Rough figures, taken from calculations and perturbed at random.

The association energy (Fermi level at the conduction band minimum, isolated defects minus complex) that approximate HSE06 hybrid DFT assigns to S on Ge's site next to interstitial H in diamond-cubic Ge (Fd-3m) is about 1.39 eV.
For N on O's site next to Y on Ti's site in anatase TiO2 (I41/amd), we find the approximate HSE06 hybrid DFT association energy ((N_O-Y_Ti)′′ from N_O′ + Y_Ti′, isolated defects minus complex) to be about -0.6 eV.
For reference, the approximate r2SCAN meta-GGA association energy ((B_Be-B_Be)′′′′′′ from B_Be′′′ + B_Be′′′, isolated defects minus complex) for a defect pair of a B-on-Be substitution and a B-on-Be substitution in wurtzite beryllia (P6_3mc, no. 186) (remark: B_Be–B_Be(-6) has rearranged away from the named sites; some electrons of B_Be–B_Be(-6) may be the host's own; B_Be–B_Be(-6) may not be converged) is about 0.93 eV.
For the association energy ((Ge_La-H_i)′′′ from Ge_La′′ + H_i′, isolated defects minus complex) of Ge on La's site next to interstitial H in hexagonal La2O3 (P-3m1) (remark: some electrons of Ge_La–H_i(-3) may be the host's own; the host may rearrange around Ge_La–H_i(-3)), approximate HSE06 hybrid DFT yields -0.2 eV.
The approximate HSE06 hybrid DFT prediction for the association energy ((Cl_S-Cl_S)′ from Cl_S× + Cl_S× + e⁻, isolated defects minus complex) of a defect pair of a Cl-on-S substitution and a Cl-on-S substitution in 2H-tungsten disulphide is 0.34 eV.
[approximate PBE0] The association energy ((Be_Ga-Va_O)′ from Be_Ga′ + Va_O×, isolated defects minus complex) for a defect pair of a vacant O site and a Be-on-Ga substitution in monoclinic gallia is 0.30 eV.
Within approximate HSE06 hybrid DFT, the association energy (Fermi level at the valence band maximum, isolated defects minus complex) for a defect pair of substitutional As and substitutional Al in diamond-cubic germanium comes to 0.6 eV.
In the case of a defect pair of a Cl-on-O substitution and a C-on-O substitution in α-aluminium oxide (R-3c, no. 167) (remark: C_O–Cl_O(+7) has rearranged away from the named sites; C_O–Cl_O(+7) may not be converged; the host may rearrange around C_O–Cl_O(+7); C_O(+6) may not be converged), the association energy ((C_O-Cl_O)••••••• from C_O•••••• + Cl_O•, isolated defects minus complex) from approximate HSE06 hybrid DFT is about -1.95 eV.
The approximate PBE0 association energy ((Al_Hf-Ca_Hf)′ from Al_Hf′ + Ca_Hf×, isolated defects minus complex) for Al on Hf's site next to Ca on Hf's site in monoclinic HfO2 (P21/c) (remark: the host may rearrange around Al_Hf–Ca_Hf(-1); the host may rearrange around Ca_Hf(0)) is 1.5 eV.
The predicted association energy ((N_As-Va_Ga)′ from N_As× + Va_Ga′, isolated defects minus complex) for N on As's site next to a vacancy of Ga in zinc-blende GaAs (F-43m) (remark: v_Ga can rearrange into a lower defect), using approximate r2SCAN meta-GGA, is 0.5 eV.
This section concerns Al on Hf's site next to N on O's site in monoclinic HfO2 (P21/c) (remark: Al_Hf–N_O(+4) has rearranged away from the named sites; the host may rearrange around Al_Hf(+1); the host may rearrange around N_O(+6); N_O(+6) may not be converged), whose association energy (Fermi level at the host's own trapped hole's level, isolated defects minus complex) in approximate HSE06 hybrid DFT is 2.0 eV.
Applied to Ta on Hf's site next to a vacancy of Hf in HfZrO4 (Pc, an ordered alloy) (remark: v_Hf can rearrange into a lower defect), approximate HSE06 hybrid DFT gives the association energy (Fermi level in the middle of the gap, isolated defects minus complex) as about 1.05 eV.
As for a defect pair of a N-on-O substitution and a C-on-O substitution in corundum (aluminium oxide), the association energy ((C_O-N_O)•• from C_O•• + N_O×, isolated defects minus complex) with approximate r2SCAN meta-GGA comes out at about 3.3 eV.
Based on approximate PBE0, the association energy ((N_O-N_O)′′ from N_O′ + N_O′, isolated defects minus complex) for a defect pair of a N-on-O substitution and a N-on-O substitution in β-gallia is estimated at about -0.38 eV.
Method: approximate HSE06 hybrid DFT; property: association energy ((Ca_Al-Ti_Al)• from Ca_Al× + Ti_Al•, isolated defects minus complex); structure: a defect pair of a Ti-on-Al substitution and a Ca-on-Al substitution in sapphire (aluminium oxide); value: -0.02 eV.
As for a defect pair of K in an interstitial position and a C-on-Si substitution in alpha-quartz silicon dioxide, the association energy ((C_Si-K_i)•• from C_Si• + K_i•, isolated defects minus complex) with approximate PBE0 comes out at about -0.13 eV.
For a defect pair of H in an interstitial position and a Hf-on-La substitution in hexagonal lanthanum(III) oxide (remark: a level of Hf_La–H_i(-2) may be missing), the association energy ((Hf_La-H_i)′′ from Hf_La′ + H_i′, isolated defects minus complex) expected from approximate PBE0 is about 0.0 eV.
